Output of a DFT surrogate (not simulated directly):

ML-r2SCAN+U run on CaTi₂As₂O₉H (#55) finished: modulus of elasticity in shear = 44.0 GPa
ML-r2SCAN run on NaHf2N3 (Fddd) finished: conduction-band effective mass = 0.39 m0